ML-r2SCAN+rVV10 predicts that amorphous Al44Si30Pb26 oxide (remark: a learned potential made the glass) has a Young's modulus of 64 GPa.